Machine-learning estimates, not calculations

When Fm-3m Ar(100) on Fm-3m RbCl(100) is calculated with ML-estimated r2SCAN+rVV10, the work of separation is 0.05 J/m². When Ag3Sn(100) on top of FeRh(100) is calculated with ML-estimated r2SCAN+rVV10, the work of separation is 2.73 J/m². When BaO(100) on top of ZnAl2Se4(001) is calculated with ML-estimated r2SCAN+rVV10, the work of separation is 1.27 J/m². We ran ML-estimated r2SCAN+rVV10 on WN(10-12) on top of RuAl(110) and found that its work of separation is 4.39 J/m². When P4/mmm CoPt(001) on Pm-3m TmAu(110) is calculated with ML-estimated r2SCAN+rVV10, the work of separation is 3.78 J/m². When a Be(0001)/PbWO4(101) stack is calculated with ML-estimated r2SCAN+rVV10 (remark: this method failed a lab check: a work of adhesion's change between two substrates), the work of separation is 0.62 J/m². When P4/mmm PdHg(111) on I4/mmm Bi2O2Se(103) is calculated with ML-estimated r2SCAN+rVV10 (remark: this method failed a lab check: work of separation), the work of separation is 1.12 J/m².